# A fitted model's guesses for materials that may not exist (not simulated directly)

When a neutral O vacancy in Ga<sub>3</sub>O<sub>14</sub>SbSr<sub>3</sub>V<sub>2</sub> (#150) (O-rich limit) is calculated with ML-r²SCAN, the ΔE<sub>f</sub> is 3.71 eV.

When Co<sub>8</sub>GeLa<sub>6</sub>Ru<sub>8</sub>Ti (#164) is calculated with ML-r²SCAN, the predicted energy band gap is 0.00 eV.

When Ag<sub>4</sub>Ga<sub>7</sub>P<sub>4</sub>Se<sub>8</sub>Tl (#119) is calculated with ML-r2SCAN+rVV10, the r2SCAN-BTE orientationally averaged lattice thermal conductivity at room temperature in the isotopically pure limit is 0.83 W/m·K.

We ran ML-r²SCAN on InLiMgSe<sub>4</sub>Ti (#2) and found that its conduction-band effective mass is 0.98 m0.

We ran ML-r²SCAN on Cu<sub>2</sub>Pt<sub>2</sub>Y (#139) and found that its bulk modulus K is 150 GPa.

We ran ML-r²SCAN on the (01-12) surface of HfTaC2 (R-3m) and found that its ΔE_N* (r2SCAN) is -0.39 eV.

When amorphous Ti51Si49 oxynitride with 37% N is calculated with an ML model of a learned potential, the density (d) is 3.47 g/cc.

When CaIn<sub>4</sub>IrMg<sub>6</sub> (#140) is calculated with ML-r²SCAN, the electron-phonon resistivity at 300 K is 31.2 μΩ cm.